{"compound": "amorphous Sb87Sr9Ti4 oxide", "method": "ML-r2SCAN meta-GGA", "remark": "a learned potential made the glass", "energy of formation [eV atom⁻¹]": -1.93}
{"compound": "TlV/a-HfO2 interface, interfacial oxygen 4.5 nm⁻²", "method": "ML-r2SCAN meta-GGA", "remark": "a learned potential made the glass", "unrelaxed work of separation [J/m^2]": 2.10}
{"compound": "TlMgCrTe3", "space_group": "P2_1/m", "method": "ML-r²SCAN+rVV10", "ΔH_f [eV atom⁻¹]": -0.57}
{"compound": "Zr2ON2", "space_group": "C2", "method": "ML-r2SCAN meta-GGA", "effective hole mass [m_0]": 1.63}
{"compound": "CaMg on amorphous HfSiO4", "method": "ML-r2SCAN meta-GGA", "remark": "a learned potential made the glass", "unrelaxed work of separation [J/m^2]": 2.33}
{"compound": "Nd9Si4WN10", "space_group": "P63/mmc", "method": "ML-r2SCAN meta-GGA", "shear modulus G [GPa]": 85}
{"compound": "ZrC(100)/ML MoSSe (S side down)", "method": "ML-r²SCAN+rVV10 with HSE06 band edges", "remark": "this method failed a lab check", "electron injection barrier [eV]": 0.13}
{"compound": "BaLa2GeO5", "space_group": "P2/m", "method": "ML-HSE06 hybrid DFT", "ε_∞": 4.39}
{"compound": "a-TbO0.91N0.39/4H-SiC insulator-semiconductor interface", "method": "ML-r²SCAN with hybrid band edges", "remark": "a learned potential made the glass; this method failed a lab check; 4f levels left out", "conduction band offset (barrier for electrons) [eV]": -0.46}
{"compound": "orthorhombic KAuO2(010) on rhombohedral KLaO2(0001)", "method": "ML-r²SCAN+rVV10 with HSE06 band edges", "band offset VBM(KAuO2) − VBM(KLaO2) [eV]": -0.20}
{"compound": "HfGeO4 (hafnium germanate)", "space_group": "I4_1/amd", "method": "ML-HSE06 hybrid DFT", "ΔH_f [eV atom⁻¹]": -2.68}
{"compound": "cubic PbSe(110) on cubic CuBr(100)", "method": "ML-r²SCAN+rVV10 with HSE06 band edges", "band offset VBM(PbSe) − VBM(CuBr) [eV]": 0.22}
{"compound": "Gd3Mn3FeCuO14", "space_group": "Cmmm", "method": "ML-HSE06, on the structure from r²SCAN+U", "ε_∞": 6.51}
{"compound": "a-(Y2O3)0.473(SiO2)0.473(In2O3)0.053", "method": "ML-r²SCAN+rVV10", "remark": "a learned potential made the glass", "formation energy E_f [eV atom⁻¹]": -3.47}
{"compound": "amorphous Ga26Se49Te25", "method": "an ML model of a learned potential", "density ρ [g/cm3]": 4.87}
{"compound": "TiTe (titanium monotelluride)", "space_group": "Pnma", "method": "ML-r2SCAN meta-GGA", "K_0 [GPa]": 71}
{"compound": "amorphous Zr91Mo6Si3 oxide", "method": "ML-r²SCAN with HSE06's shift", "remark": "a learned potential made the glass; this method failed a lab check", "estimated Tauc gap energy E_T [eV]": 4.31}
{"compound": "Cr(110)/NaTaO3(001) interface", "method": "ML-r²SCAN+rVV10", "remark": "this method failed a lab check", "W_sep [J/m^2]": 1.94}
{"compound": "Pd contact to diamond(111)", "method": "ML-r²SCAN with HSE06 band edges", "remark": "this method failed a lab check", "electron injection barrier [eV]": 4.09}
{"compound": "Hf2TaC2", "space_group": "I4/m", "system": "neutral missing C atom, C-rich", "method": "ML-r2SCAN meta-GGA", "formation energy [eV]": 2.81}
{"compound": "CaNi3ZnB", "space_group": "P6/mmm", "method": "ML-r2SCAN meta-GGA", "shear modulus G [GPa]": 65}
{"compound": "Cs2Hg3Cl8", "space_group": "C2/m", "method": "ML-HSE06 hybrid DFT", "estimated bandgap energy [eV]": 4.20}
{"compound": "Rh (rhodium)", "system": "single gallium impurity atom", "method": "ML-r2SCAN meta-GGA", "impurity solution energy relative to its pure element [eV]": -1.23}
{"compound": "La3CuSnSe3", "space_group": "Cc", "method": "ML-r2SCAN meta-GGA", "static dielectric constant": 24.2}